Learned estimates of DFT results for real and hypothetical materials:

Within ML-DFT-r2SCAN, Cu7Ir16Rh8Au [Amm2] is found to have a bulk modulus K of 287 GPa. A neutral O vacancy (VO) in Bi6FeTa3O18 [#1] (O-rich) was studied in ML-DFT-r2SCAN, where its ΔEf equals 3.67 eV.